{"formula": "AlGa₃Se₆", "sg": "No. 164", "xc": "ML-r2SCAN+rVV10", "electron band mass [m₀]": 0.207}